ML estimates for materials that may not exist.

Compound; Symmetry; Theory; Average acoustic velocity [km/s]
Ca2MnAs2; Ibam; ML-r2SCAN; 3.0
SrY4Se7; No. 8; ML-r2SCAN; 2.6
Sc4Co2SnTe8As; No. 119; ML-r2SCAN; 2.3
sodium bromate; No. 160; ML-r2SCAN; 2.4
Pd2RhIn; No. 87; ML-r2SCAN; 2.4
Ca2TiO4; No. 74; ML-r2SCAN; 4.3
KCd(SCN)3; No. 62; ML-r2SCAN; 1.8
TiRuAl; No. 63; ML-r2SCAN; 4.2
V2Pt3Pd; No. 25; ML-r2SCAN; 3.0
Co4NiIr3Rh16; No. 47; ML-r2SCAN; 3.7
Ag7H33C10N29; No. 5; ML-r2SCAN; 1.9
La2Mg4SnPd; No. 38; ML-r2SCAN; 2.6
Y4Lu3ScTe8Se8; No. 15; ML-r2SCAN+rVV10; 2.3
Sr9Al12Fe6Ni6B8; No. 115; ML-r2SCAN; 3.7
Ca4ZnAs8Ir3Rh3Au; No. 8; ML-r2SCAN; 2.2
V3Ir7Pd12Au6; P-6m2; ML-r2SCAN; 2.2
Ti4O; No. 13; ML-r2SCAN; 4.4
TiNbSe4; No. 12; ML-r2SCAN+rVV10; 2.5
NiPt3S4; No. 84; ML-r2SCAN; 2.6
HfCo2Al5; No. 139; ML-r2SCAN; 4.4
Sr3Al2Hf4; No. 12; ML-r2SCAN; 2.2
PtZr3S6; No. 147; ML-r2SCAN; 2.7
SrGa4Ag4As3Rh7; P-4; ML-r2SCAN; 2.5
RbHgAlSe3; No. 14; ML-r2SCAN+rVV10; 1.5
Ti4C; No. 221; ML-r2SCAN; 4.6
GdMoGa; No. 74; ML-r2SCAN; 2.8
Ru3Ni; No. 194; ML-r2SCAN; 4.0
Na2CdSiSe4; No. 121; ML-r2SCAN+rVV10; 1.8
CrYAu6; No. 139; ML-r2SCAN; 1.6
Cs2TlCrMoF8; No. 225; ML-r2SCAN+U; 1.9
Pd2PtSi2; No. 71; ML-r2SCAN; 2.6
AsPWSO10; No. 2; ML-r2SCAN; 2.8